Machine-learning estimates, not calculations

ML-predicted r2SCAN+rVV10 gives a film of Zr5Te4(100) on Rb2S(110) (remark: this method failed a lab check: work of separation) a work of separation of 0.49 J/m².
ML-predicted r2SCAN+rVV10 gives a film of Ta3Al2C(100) on NiSb2(010) a work of separation of 2.46 J/m².
ML-predicted r2SCAN+rVV10 predicts that a film of SrMg(100) on TaMoN(001) has a work of separation of 1.71 J/m².
ML-predicted r2SCAN+rVV10 gives a film of RuAl(110) on LuPd(111) a work of separation of 3.37 J/m².
ML-predicted r2SCAN+rVV10 gives Ia-3 Y2O3(110) on F-43m ZnTe(110) a work of separation of 0.55 J/m².
ML-predicted r2SCAN+rVV10 predicts that a film of hexagonal NbN(10-12) on Zr2Si(101) has a work of separation of 3.95 J/m².
ML-predicted r2SCAN+rVV10 gives Fd-3m LuIr2(100) on Ibam Ba2ZnBi2(010) (remark: this method failed a lab check: work of separation) a work of separation of 2.02 J/m².
ML-predicted r2SCAN+rVV10 predicts that Pnma ZrPtGe(100) on P-6m2 LiPd(10-11) has a work of separation of 2.9 J/m².
ML-predicted r2SCAN+rVV10 gives a film of YGa2(0001) on Nb3Sn(100) a work of separation of 2.87 J/m².
ML-predicted r2SCAN+rVV10 gives a film of B2O3(01-11) on TiCoSb(110) a work of separation of 0.45 J/m².
ML-predicted r2SCAN+rVV10 predicts that P63/mmc Ho(0001) on Pm-3m VIr3(111) has a work of separation of 4.35 J/m².
ML-predicted r2SCAN+rVV10 gives a film of NiSb2(010) on TlCl(110) (remark: this method failed a lab check: work of separation) a work of separation of 0.45 J/m².
ML-predicted r2SCAN+rVV10 predicts that a film of Ti6Ge5(010) on ferroelectric orthorhombic ZrO2(100) (remark: this method failed a lab check: work of separation) has a work of separation of 1.81 J/m².
ML-predicted r2SCAN+rVV10 predicts that a film of Ba3As14(010) on KMgF3(110) has a work of separation of 0.45 J/m².
ML-predicted r2SCAN+rVV10 gives a film of Si(110) on SrMnO3(110) a work of separation of 2.54 J/m².
ML-predicted r2SCAN+rVV10 gives I4/mmm MoSi2(001) on R-3m AgInO2(01-12) (remark: this method failed a lab check: work of separation) a work of separation of 2.17 J/m².
ML-predicted r2SCAN+rVV10 predicts that a film of Ru7B3(11-20) on ScAuSn(110) (remark: this method failed a lab check: work of separation) has a work of separation of 3.81 J/m².
ML-predicted r2SCAN+rVV10 predicts that a film of BP(110) on Na3OCl(110) has a work of separation of 0.56 J/m².
ML-predicted r2SCAN+rVV10 gives a film of BaMg2As2(0001) on GaP(111)B a work of separation of 1.41 J/m².
ML-predicted r2SCAN+rVV10 gives a film of BaAl2Te4(100) on BaAu2P4(001) a work of separation of 0.61 J/m².
ML-predicted r2SCAN+rVV10 predicts that Pm-3m YPt3(110) on Cmcm BaCu4S3(011) (remark: this method failed a lab check: work of separation) has a work of separation of 2.28 J/m².
ML-predicted r2SCAN+rVV10 gives a film of Pt5Se4(001) on Nb3B4(001) a work of separation of 3.02 J/m².
ML-predicted r2SCAN+rVV10 gives a film of HoS(100) on cubic TaN(100) a work of separation of 1.45 J/m².
ML-predicted r2SCAN+rVV10 gives Fd-3m LaNi2(100) on P21/m HfSe3(001) (remark: this method failed a lab check: work of separation) a work of separation of 1.71 J/m².